Estimated by a model fitted to DFT

2H-AlN, iron replacing an aluminum atom next to a P_N substitution by surrogate HSE06 => neutral binding energy 0.46 eV
α-Al2O3 (R-3c), nearest-neighbor pair of an extra, interstitial copper atom and interstitial copper by estimated HSE06 (remark: shallow levels aren't counted) => +2/0 charge-state transition energy above the VBM 6.38 eV
wurtzite ZnO, As on O's site next to interstitial Zn by ML-predicted HSE06 (remark: shallow levels aren't counted) => transition level for +2/+1 relative to the VBM 0.53 eV
HfO2, interstitial In carrying total charge +3, monoclinic by surrogate r2SCAN => kinetic barrier to long-range diffusion 2.34 eV
3C-SiC (F-43m), Mo at a site normally held by Si as a nearest neighbour of an extra Cu atom between lattice sites by ML-estimated HSE06 => binding energy of the -1 complex 0.88 eV
bixbyite In2O3, Li on In's site next to interstitial Na by estimated HSE06 => defect-pair binding energy for Li_In(-2) + Na_i(+1) → Li_In–Na_i(-1) 1.49 eV
MgO (Fm-3m), B_Mg-Cr_i pair by surrogate HSE06 => E_B (neutral) 2.47 eV
monoclinic ZrO2, Al on Zr's site next to W on Zr's site by surrogate HSE06 => binding energy (positive if they attract) (Al_Zr(-1) + W_Zr(+2) → Al_Zr–W_Zr(+1)) 0.74 eV
Si (Fd-3m), substitutional Ga on the Si sublattice diffusing with a Si vacancy [-2], diamond-cubic by ML-estimated r2SCAN => kinetic barrier to long-range diffusion 1.2 eV
bixbyite Y2O3, Ba on Y's site next to Si on Y's site by surrogate HSE06 => binding energy at E_F = mid-gap 0.79 eV
quartz-type GeO2, nearest-neighbor pair of interstitial F and Al replacing a Ge atom by ML-estimated HSE06 (remark: shallow levels aren't counted) => +1/0 thermodynamic level (from VBM) 0.56 eV
wurtzite GaN (P63mc), Cl_N-H_i pair by estimated HSE06 => pair binding energy (Cl_N(+2) + H_i(-1) → Cl_N–H_i(+1)) 1.7 eV
AlAs, interstitial Co atoms, q = 0, zinc-blende by ML-estimated r2SCAN => kinetic barrier to long-range diffusion 0.46 eV
2H-WS2, Li atom occupying a W site paired with an extra, interstitial Co atom by surrogate HSE06 => binding energy (positive if they attract) (between neutral defects) 2.33 eV
beta-Ga2O3, Cl_O substitutional defect immediately neighbouring the Re-on-Ga substitution by ML-estimated HSE06 => energy released by the reaction Cl_O(+1) + Re_Ga(+3) → Cl_O–Re_Ga(+4) -1.48 eV
zinc-blende GaAs, Ba on the Ga site paired with a Te_As substitution by surrogate HSE06 => binding energy with the Fermi level at the valence band's top 0.03 eV